Surrogate-model predictions (not calculations)

ML-DFT-r2SCAN run on NbSc3N4 [#194], (10-10) slab finished: surface energy σ = 2.08 J m-2
ML-DFT-r2SCAN run on Pr2AlCo4Si6Ru2 [#187], (11-20) slab finished: surface energy σ = 1.84 J m-2